Surrogate-model predictions

## hafnon, HfSiO4, nearest-neighbor pair of a Re atom occupying a Si site and a Ba_Hf substitution
ML-HSE06 results
binding energy of the complex formed via Ba_Hf(-2) + Re_Si(+1) → Ba_Hf–Re_Si(-1): 1.01 eV

## β-Ga2O3, Ga_O substitutional defect and the Ta_Ga substitutional defect on neighbouring sites
ML-estimated HSE06 results
binding energy (positive if they attract) (Ga_O(0) + Ta_Ga(+2) → Ga_O–Ta_Ga(+2)): 0.54 eV

## α-Al2O3 (space group R-3c), carbon substituting for oxygen paired with tin in place of one aluminum atom
ML-predicted HSE06 results
binding energy (positive if they attract) (C_O(0) + Sn_Al(+1) → C_O–Sn_Al(+1)): 0.84 eV

## α-BeO, gallium in place of one beryllium atom paired with gallium at a beryllium site
ML-HSE06 results
Fermi-level-dependent binding energy at the valence band's top: -0.83 eV

## 4H-SiC, Co at an interstitial site and substitutional S on the Si site on neighbouring sites
ML-estimated HSE06 results
binding energy of the neutral pair: 1.21 eV

## anatase TiO2, Be_Ti-Sc_Ti pair
surrogate HSE06 results
binding energy (positive if they attract) (between neutral defects): 0.85 eV

## CuAu-type InGaAs2, Ag on In's site next to interstitial H, an ordered alloy
ML-HSE06 results
fixed-charge binding energy (q = 0): 0.76 eV

## diamond (C), nearest-neighbor pair of a vacant C site and Ge at a C site
ML-estimated HSE06 results
binding energy evaluated at the conduction band's bottom: 8.46 eV

## diamond-cubic Ge (space group Fd-3m), nearest-neighbour pair of Sn at a site normally held by Ge and an interstitial Mn atom
ML-predicted HSE06 results
neutral binding energy: 0.07 eV

## cubic In2O3, Co_i defect adjacent to a single Si atom replacing In
ML-predicted HSE06 results
binding energy (positive if they attract) (Si_In(+1) + Co_i(+2) → Si_In–Co_i(+3)): -0.03 eV

## wurtzite GaN, B_Ga-I_N complex
surrogate HSE06 results
binding energy of the pair in charge state +2: 1.28 eV

## 2H-WS2, Ag-on-W substitution next to one C atom in place of a host S atom
ML-estimated HSE06 results
reaction energy gain for Ag_W(0) + C_S(0) → Ag_W–C_S(0): 0.92 eV